Approximate values: calculated results with some random noise added.

The table lists the approximate r2SCAN+rVV10 with HSE06 band edges valence band lineup (GaGeTe measured from HfNBr) for a HfNBr/GaGeTe heterobilayer (remark: this method failed a lab check: barrier for holes) as about 2.19 eV.
Here the valence band lineup (GeBi2Te4 measured from PtO2) for a PtO2/GeBi2Te4 heterobilayer (remark: this method failed a lab check: barrier for holes) is given by approximate r2SCAN+rVV10 with HSE06 band edges as 2.37 eV.
Our approximate r2SCAN+rVV10 with HSE06 band edges estimate of the valence band lineup (WS2 measured from phosphorene) for a phosphorene/WS2 heterobilayer (remark: this method failed a lab check: barrier for holes) is about -0.43 eV.
For the valence band lineup (PtTeSe measured from MoSeTe) of a MoSeTe/PtTeSe heterobilayer (remark: this method failed a lab check: barrier for holes), approximate r2SCAN+rVV10 with HSE06 band edges yields -0.69 eV.
When a SiH/MoS2 heterobilayer (remark: this method failed a lab check: barrier for holes) is treated with approximate r2SCAN+rVV10 with HSE06 band edges, the valence band lineup (MoS2 measured from SiH) is -0.3 eV.
Note that the approximate r2SCAN+rVV10 with HSE06 band edges valence band lineup (TeO2 measured from HfS2) for a HfS2/TeO2 heterobilayer (remark: this method failed a lab check: barrier for holes) is about 0.6 eV.
Question: For a MoSe2/PtSe2 heterobilayer (remark: this method failed a lab check: barrier for holes), what is the valence band lineup (PtSe2 measured from MoSe2) in approximate r2SCAN+rVV10 with HSE06 band edges? Answer: about -0.28 eV.
